Machine-learning estimates, not calculations

We ran surrogate r2SCAN+rVV10 on hexagonal MgB2(10-10)/monoclinic Ta2O5(100) (remark: this method failed a lab check: work of separation) and found that its ideal work of separation is 1.74 J m-2.

We ran surrogate r2SCAN+rVV10 on hexagonal Ru(0001)/cubic Nb3Sn(110) and found that its ideal work of separation is 5.11 J m-2.